Estimated by a model fitted to DFT

When a N interstitial defect neighboring a Sn substitutional on C in β-silicon carbide is calculated with ML-predicted DFT-HSE06, the binding energy (positive if they attract) (Sn_C(0) + N_i(+1) → Sn_C–N_i(+1)) is 0.47 eV.
We ran ML-predicted DFT-r2SCAN on Ta hopping between interstitial positions in InGaZnO4 (IGZO) in P2/m (ordered crystalline, charge state +2) and found that its migration barrier is 1.08 eV.
When Fe on Ga's site next to interstitial Ni in beta-Ga2O3 in C2/m is calculated with surrogate DFT-HSE06, the binding energy (positive if they attract) (Fe_Ga(-1) + Ni_i(0) → Fe_Ga–Ni_i(-1)) is 0.46 eV.
We ran surrogate DFT-HSE06 on P hopping between interstitial positions in Ge (germanium) (charge state -1) and found that its migration barrier is 0.66 eV.
We ran ML-DFT-HSE06 on migration of the N_O–V_O pair in LiTaO3 (lithium tantalate) in R3c (rhombohedral, charge state -1) and found that its migration barrier is 3.9 eV.
We ran surrogate DFT-r2SCAN on Br hopping between interstitial positions in ZnTe (zinc telluride) (charge state -1) and found that its migration barrier is 1 eV.
When a Ba substitutional on Si neighboring an As substitutional on Si in hafnon (hafnium silicate) is calculated with surrogate DFT-HSE06 (remark: shallow levels aren't counted), the transition level above valence band (+2/+1) is 0.85 eV.
When C on O's site next to interstitial K in monoclinic ZrO2 in P21/c is calculated with estimated DFT-HSE06, the binding energy (positive if they attract) (C_O(+6) + K_i(+1) → C_O–K_i(+7)) is -0.65 eV.
We ran ML-DFT-HSE06 on a vanadium interstitial defect neighboring Si at a substitutional site in cubic diamond (carbon) and found that its binding energy (positive if they attract) (between neutral defects) is 0.7 eV.
When a Na interstitial defect neighboring a F substitutional on O in polar orthorhombic hafnia in Pca21 is calculated with ML-DFT-HSE06, the binding energy (positive if they attract) (between neutral defects) is 0.88 eV.
We ran ML-DFT-HSE06 on As on O's site next to interstitial F in Si2N2O in Cmc21 and found that its binding energy (positive if they attract) (As_O(+2) + F_i(+1) → As_O–F_i(+3)) is 2.75 eV.
We ran surrogate DFT-HSE06 on a Zn substitutional on Sc neighboring a Na substitutional on Sc in C-type scandia and found that its binding energy (positive if they attract) (Fermi level at the conduction band's bottom) is -0.51 eV.